Neural-network predictions for possibly hypothetical materials.

- amorphous As34Sb17Se49: ML-r²SCAN with HSE06's shift (remark: a learned potential made the glass; this method failed a lab check) estimated Tauc optical gap 1.29 eV
- amorphous tantalum sodium oxide (Ta0.94Na0.06O2.38): ML-r²SCAN with HSE06's shift (remark: a learned potential made the glass; this method failed a lab check) estimated Tauc optical gap 4.65 eV
- amorphous Te-Ge-As-P (22 at.% Ge, 18 at.% As and 13 at.% P, balance Te): ML-r²SCAN with HSE06's shift (remark: a learned potential made the glass; this method failed a lab check) estimated Tauc optical gap 0.55 eV
- amorphous InGaON (34.5 at.% In, 10.9 at.% Ga, 27.3 at.% O and 27.3 at.% N): ML-r²SCAN with HSE06's shift (remark: a learned potential made the glass; this method failed a lab check) estimated Tauc optical gap 1.68 eV
- amorphous bismuth zirconium oxide (Zr/(Bi+Zr) = 0.47): ML-r²SCAN with HSE06's shift (remark: a learned potential made the glass; this method failed a lab check) estimated Tauc optical gap 3.53 eV
- amorphous Zr67Cu33 oxide: ML-r²SCAN with HSE06's shift (remark: a learned potential made the glass; this method failed a lab check) estimated Tauc optical gap 4.24 eV
- amorphous hafnium aluminum bismuth oxide (Al/(Hf+Al+Bi) = 0.39, Bi/(Hf+Al+Bi) = 0.1): ML-r²SCAN with HSE06's shift (remark: a learned potential made the glass; this method failed a lab check) estimated Tauc optical gap 4.64 eV
- amorphous Te47Bi21Ag18Al14 oxide: ML-r²SCAN with HSE06's shift (remark: a learned potential made the glass; this method failed a lab check) estimated Tauc optical gap 3.47 eV
- amorphous silicon lanthanum oxide (La/(Si+La) = 0.44): ML-r²SCAN with HSE06's shift (remark: a learned potential made the glass; this method failed a lab check) estimated Tauc optical gap 6.37 eV
- amorphous Ta49Ti38Hf13 oxide: ML-r²SCAN with HSE06's shift (remark: a learned potential made the glass; this method failed a lab check) estimated Tauc optical gap 4.30 eV
- amorphous Si90Zr10 oxynitride with 10% N: ML-r²SCAN with HSE06's shift (remark: a learned potential made the glass; this method failed a lab check) estimated Tauc optical gap 5.23 eV
- amorphous hafnium germanium niobium oxide (Ge/(Hf+Ge+Nb) = 0.29, Nb/(Hf+Ge+Nb) = 0.2): ML-r²SCAN with HSE06's shift (remark: a learned potential made the glass; this method failed a lab check) estimated Tauc optical gap 4.54 eV
- amorphous Se-Ge-Te-In (29 at.% Ge, 26 at.% Te and 13 at.% In, balance Se): ML-r²SCAN with HSE06's shift (remark: a learned potential made the glass; this method failed a lab check) estimated Tauc optical gap 0.76 eV
- amorphous bismuth titanium yttrium oxide (Ti/(Bi+Ti+Y) = 0.31, Y/(Bi+Ti+Y) = 0.13): ML-r²SCAN with HSE06's shift (remark: a learned potential made the glass; this method failed a lab check) estimated Tauc optical gap 3.54 eV
- amorphous GeON (38.9 at.% Ge, 27.5 at.% O and 33.6 at.% N): ML-r²SCAN with HSE06's shift (remark: a learned potential made the glass; this method failed a lab check) estimated Tauc optical gap 3.21 eV
- amorphous Si66Pb34 oxide: ML-r²SCAN with HSE06's shift (remark: a learned potential made the glass; this method failed a lab check) estimated Tauc optical gap 4.37 eV